Estimates from a network trained on simulations for known or invented materials.

compound  symmetry  system  method  remark  result
Sr$_3$IrO$_6$  No. 148  strontium diffusion via vacancies, ion charge: 2, path: the easiest  ML-r2SCAN on a learned potential's paths  -  E$_m$ 1.18 eV
Er$_3$Si$_5$/cadmium sulfide (10$\bar{1}$0) interface  -  -  ML-r2SCAN  -  interface energy per unit area -0.98 J/m²
Pd$_2$Au  No. 139  -  ML-r2SCAN  -  K$_0$ 174 GPa
Ra$_2$GaSbO$_6$  No. 87  -  ML-r2SCAN  -  average linear thermal expansivity at T = 300 K 11.2 10⁻⁶/K
ZrSi$_3$N$_4$  No. 166  neutral nitrogen vacancy defect, under nitrogen-rich conditions  ML-r2SCAN  -  energy of formation 3.68 eV
LaTi$_7$V$_4$Mo$_{24}$  No. 13  -  ML-r2SCAN  -  G 74 GPa
SrAuAl3  I4mm  (213) surface  ML-r2SCAN  -  E$_{surf}$ 1.08 J/m²
MoNi3P2  Ibam  -  ML-r2SCAN  -  K$_0$ 218 GPa
Ba$_2$H$_3$Cl  No. 164  (01$\bar{1}$5) slab, from the bulk band edges  ML-r2SCAN  -  IP 3.98 eV
amorphous Si61Ca25Ni14 oxide  -  -  ML-r2SCAN+rVV10  a learned potential made the glass  formation energy -2.98 eV/atom
Ba5V5O14  P-3m1  -  ML-r2SCAN  -  G 51 GPa
melt-quenched amorphous silicon strontium oxynitride (Sr/(Si+Sr) = 0.24, N/(N+O) = 0.37)  -  -  ML-HSE06  a learned potential made the glass  predicted E$_{gap}$ (incl. tail states) 4.26 eV
melt-quenched amorphous aluminum silicon oxynitride (Si/(Al+Si) = 0.13, N/(N+O) = 0.45)  -  -  ML-r2SCAN+rVV10  a learned potential made the glass  modulus of elasticity 195 GPa
CaMg2Ni9  R-3m  (10-11) surface  ML-RPBE  -  energy of chlorine adsorption with the revised Perdew–Burke–Ernzerhof (RPBE) functional -1.99 eV
ZrSn$_2$O$_6$  No. 136  -  ML-r2SCAN, quasi-harmonic to first order  -  direction-averaged linear expansion coefficient α$_L$(300 K) computed with the r2SCAN functional 3.1 10⁻⁶/K
BiCuU$_2$O$_8$  No. 2  oxygen vacancy defect  ML-HSE06  further charges may be stable  acceptor level (0/−1) above E$_v$ 1.51 eV
La$_2$O$_3$  No. 12  (100) slab  ML-r2SCAN+rVV10  -  IP 5.03 eV
CdS$_{0.3125}$Se$_{0.5625}$Te$_{0.125}$/AlGaSb (68.75% Al) heterostructure, strained to GaSb (110)  -  -  ML-HSE06+SOC  this method failed a lab check  valence band lineup (CdS$_{0.3125}$Se$_{0.5625}$Te$_{0.125}$ measured from Al$_{0.6875}$Ga$_{0.3125}$Sb) -1.24 eV
lithium hydroxide (001) on top of cadmium bromide (0001) [4H polytype]  -  -  ML-r2SCAN+rVV10  this method failed a lab check  interface separation energy 0.16 J/m²
Tl$_2$NaMnCl$_6$  No. 146  -  ML-r2SCAN+U+rVV10  -  enthalpy of formation -1.40 eV/atom
Ru3Sn4  R-3m  -  ML-r2SCAN  -  predicted energy gap 0.00 eV
Li$_3$PaZr$_2$S$_6$  No. 12  -  ML-r2SCAN  -  G 38.7 GPa
Ta$_2$AlC/AlGaAs$_2$(001) interface  -  -  ML-r2SCAN  -  interface energy per unit area 0.88 J/m²
ML germanium monosulfide/iridium(111) interface  -  -  ML-r2SCAN+rVV10 with HSE06 band edges  this method failed a lab check  φ$_{Bn}$ 1.02 eV
Na$_7$Sr$_7$YbBr$_3$Cl$_{21}$  No. 174  -  ML-r2SCAN+rVV10  -  hole effective mass m$_h$* 7.7 m_e
amorphous Cu80Mg20 oxynitride with 43% N  -  -  ML-r2SCAN+rVV10  a learned potential made the glass  modulus of elasticity 80 GPa
LuPd(111) on a GaO$_2$H(100) substrate  -  -  ML-r2SCAN+rVV10 with HSE06 band edges  this method failed a lab check  φ$_{Bn}$ 0.41 eV
zirconium disilicide (010) on top of Y$_2$BiO$_2$(103)  -  -  ML-r2SCAN+rVV10  this method failed a lab check  interface separation energy 1.83 J/m²
Im-3m Mo(100) on I-42m Cu2HgSiTe4(001)  -  -  ML-r2SCAN+rVV10 with HSE06 band edges  this method failed a lab check  φ$_{Bn}$ 0.50 eV
α-W(100) on a boron arsenate (100) substrate, lattice match 2  -  -  ML-r2SCAN+rVV10 with HSE06 band edges  this method failed a lab check  φ$_{Bn}$ 1.97 eV
CuHg$_2$AlSe$_4$  No. 82  silicon substituting for aluminum, defect formation energy minimized over growth conditions  ML-r2SCAN+rVV10 with HSE06 band edges  further charges may be stable  formation energy with the Fermi level at midgap -0.04 eV
Be$_5$Au/AlGaAs$_2$(001) interface  -  -  ML-r2SCAN with HSE06 band edges  this method failed a lab check  φ$_{Bn}$ 0.94 eV